These calculated values have been blurred a little, so none is exact.

The approximate HSE06 (Ansatz, on a learned potential's structure, coarse mesh) number for the segregation energy per defect of a Σ5(310) grain boundary in W with its tight atom taken out is -3.81 eV.
According to approximate HSE06 (VASP, on a learned potential's structure, coarse mesh), the segregation energy per defect for a Σ9(114) grain boundary in Mo with O at interstitial site 1 and C at interstitial site 3 equals -2.19 eV.
As for the Rh Σ11(332) grain boundary with C at interstitial site 1, the segregation energy per defect with approximate r²SCAN (Ansatz, on a learned potential's structure, grain ang: 15, mesh ang: 48, relaxed ang: 11) comes out at about 0.0 eV.
Our approximate r²SCAN estimate of the segregation energy per defect for the Rh Σ11(113) grain boundary with P at interstitial site 1 is about -0.52 eV.
For a Σ13(320) boundary in copper with carbon occupying interstice 1 and sulfur replacing the host atom at the loose site, the approximate LDA (Quantum ESPRESSO, on a learned potential's structure) segregation energy per defect is about -0.55 eV.
Next is a Σ5(310) grain boundary in Cu with S in hole 1, where approximate r²SCAN puts the segregation energy per defect at -0.8 eV.
With approximate r²SCAN, the segregation energy per defect for a (20-21) grain boundary in ruthenium with sulfur filling interstice 1 and oxygen replacing the host atom at the open site is about -1.59 eV.
Within approximate r²SCAN, the segregation energy per defect for a Σ5(210) grain boundary in Cu with its roomy atom taken out, in a 2-fold cell comes to -0.14 eV.
For the Cu Σ5(310) grain boundary (structure 2) with C at interstitial site 2 and S substituted at the tight site, we find the approximate r²SCAN segregation energy per defect to be about -0.50 eV.
Turning to a Σ5(310) grain boundary in rhodium with boron segregated to interstitial site 1, the approximate HSE06 (Ansatz, on a learned potential's structure, coarse mesh) segregation energy per defect amounts to -1.27 eV.
Estimated segregation energy per defect for a Σ9(221) grain boundary in Co with P in hole 1 (approximate r²SCAN (Ansatz)): -0.6 eV.
At the approximate HSE06 (VASP, on a learned potential's structure, coarse mesh) level, the segregation energy per defect for a Σ5(210) Cu grain boundary with C at interstitial sites 1 and 2 is about -1.58 eV.
The predicted segregation energy per defect for the Ru (10-11) grain boundary with substitutional O at the loose site in a 2-fold supercell, using approximate r²SCAN, is 0.6 eV.
Turning to the 2-fold supercell of a Σ5(310) boundary in iridium with S occupying interstice 1 and N replacing the loosely packed host atom, the approximate r²SCAN segregation energy per defect amounts to about -1.67 eV.
Within approximate r²SCAN, the segregation energy per defect for the Ru (10-13) GB with C at both interstitial site 1 and the small-volume substitutional site comes to 0.01 eV.
System: a 2-fold supercell of the Σ5(210) molybdenum grain boundary with oxygen in interstice 1, sulfur in interstice 2 and the host atom at the spacious site removed; functional: approximate r²SCAN; segregation energy per defect: about -2.0 eV.
The short answer is that the approximate r²SCAN segregation energy per defect for a (10-11) grain boundary in Ru with C at interstitial site 1, in a 3-fold supercell is -0.32 eV.
Method: approximate LDA (VASP, on a learned potential's structure, grain ang: 18, relaxed ang: 13); property: segregation energy per defect; structure: a (10-14) grain boundary in Ru, second form, with O in hole 2; value: -2.4 eV.
